Estimated by a model fitted to DFT

Formula, Theory, Remark, Work of separation [J/m²]
Co₂FeAl(100) [Fm3̄m] on a CaSe(100) [Fm3̄m] substrate, ML-estimated r2SCAN+rVV10, this method failed a lab check: work of separation, 1.48
WN(101̄2) [P6̄m2] on a SrAg₅(101̄0) [P6/mmm] substrate, ML-estimated r2SCAN+rVV10, -, 2.73